Estimated by a model fitted to DFT

{"formula": "diamond cubic Si", "sg": "Fd-3m", "case": "F on Si's site next to Lu on Si's site", "xc": "surrogate hybrid DFT (HSE06)", "binding energy (positive if they attract) (F_Si(+2) + Lu_Si(0) → F_Si–Lu_Si(+2)) [eV]": 2.76}
{"formula": "cubic Sc2O3", "sg": "Ia-3", "case": "Al on Sc's site next to interstitial Cu", "xc": "ML-estimated hybrid DFT (HSE06)", "binding energy (positive if they attract) (between neutral defects) [eV]": 0.68}
{"formula": "rutile TiO₂", "case": "Re hopping between interstitial positions, q = +4", "xc": "surrogate hybrid DFT (HSE06)", "migration barrier [eV]": 1.93}
{"formula": "zinc-blende ZnTe", "case": "diffusion of Zn-site C via Zn vacancies, q = 0", "xc": "ML-hybrid DFT (HSE06)", "migration barrier [eV]": 2.32}
{"formula": "InGaZnO4", "sg": "P2/m", "case": "F on O's site next to Ti on Zn's site, an ordered alloy", "xc": "estimated hybrid DFT (HSE06)", "binding energy (positive if they attract) (F_O(+1) + Ti_Zn(+2) → F_O–Ti_Zn(+3)) [eV]": -0.77}
{"formula": "wurtzite GaN", "sg": "P63mc", "case": "vacancy of N next to interstitial F", "xc": "ML-predicted hybrid DFT (HSE06)", "binding energy (positive if they attract) (v_N(+1) + F_i(+1) → v_N–F_i(+2)) [eV]": 2.65}
{"formula": "cubic CaF₂", "case": "Al–N complex (Al_Ca–N_F)", "xc": "ML-hybrid DFT (HSE06)", "remark": "shallow levels aren't counted", "transition level above valence band (+3/+2) [eV]": 1.99}
{"formula": "3C-SiC", "sg": "F4̄3m", "case": "B–N complex (B_C–N_Si)", "xc": "surrogate hybrid DFT (HSE06)", "binding energy (positive if they attract) (between neutral defects) [eV]": 3.31}
{"formula": "cubic BN", "sg": "F4̄3m", "case": "Na–vacancy complex (Na_B–V_N)", "xc": "surrogate hybrid DFT (HSE06)", "remark": "shallow levels aren't counted", "transition level above valence band (+1/0) [eV]": 1.52}
{"formula": "diamond-cubic Ge", "case": "Hf hopping between interstitial positions, q = +4", "xc": "ML-hybrid DFT (HSE06)", "migration barrier [eV]": 1.5}
{"formula": "polar orthorhombic HfO₂", "case": "Co hopping between interstitial positions, q = +1", "xc": "ML-estimated DFT (r2SCAN)", "migration barrier [eV]": 2.19}
{"formula": "ZnSe", "sg": "F-43m", "case": "Mo migration by the interstitial mechanism, zinc-blende, charge +3", "xc": "surrogate hybrid DFT (HSE06)", "migration barrier [eV]": 1.37}
{"formula": "B3 AlAs", "case": "K–F complex (K_Al–Fᵢ)", "xc": "ML-hybrid DFT (HSE06)", "binding energy (positive if they attract) (Fermi level at the valence band's top) [eV]": 0.6}
{"formula": "α-quartz SiO₂", "sg": "P3₂21", "case": "Cu–Na complex (Cuᵢ–Naᵢ)", "xc": "ML-estimated hybrid DFT (HSE06)", "remark": "shallow levels aren't counted", "transition level above valence band (+3/+2) [eV]": 0.91}
{"formula": "zinc-blende GaSb", "case": "diffusion of Ga-site Hf via Ga vacancies, q = -2", "xc": "surrogate hybrid DFT (HSE06)", "migration barrier [eV]": 1.99}
{"formula": "zinc-blende CdTe", "case": "C hopping between interstitial positions, q = 0", "xc": "surrogate hybrid DFT (HSE06)", "migration barrier [eV]": 0.83}